## Pb (111) on MoO₂ (100) (tugarinovite structure)
ML-r²SCAN+rVV10 results
remark: this method failed a lab check
ideal work of separation: 0.71 J/m^2

## Al₃Sc (111) on TiSi₂ (111) (C49 structure)
ML-r²SCAN+rVV10 results
remark: this method failed a lab check
ideal work of separation: 2.13 J/m^2

## Bi (0001) on MoB₂ (101̄4) (rhombohedral MoB₂ structure)
ML-r²SCAN+rVV10 results
remark: this method failed a lab check
ideal work of separation: 1.16 J/m^2

## TiN (001) on Co-terminated CoSi (111) (FeSi structure)
ML-r²SCAN+rVV10 results
remark: this method failed a lab check
ideal work of separation: 2.24 J/m^2

## La (111) on Ta-terminated Ta₂N (101̄1) (ε-Fe2N structure)
ML-r²SCAN+rVV10 results
remark: this method failed a lab check
ideal work of separation: 3.25 J/m^2

## Ga (010) on C (111) (diamond structure)
ML-r²SCAN+rVV10 results
remark: this method failed a lab check
ideal work of separation: 0.82 J/m^2

## Pb (001) on Al-terminated Ti₃AlC₂ (0001) (312 MAX structure)
ML-r²SCAN+rVV10 results
remark: this method failed a lab check
ideal work of separation: 1.21 J/m^2

## Sb (0001) on KBr (110) (rock salt structure)
ML-r²SCAN+rVV10 results
remark: this method failed a lab check
ideal work of separation: 0.20 J/m^2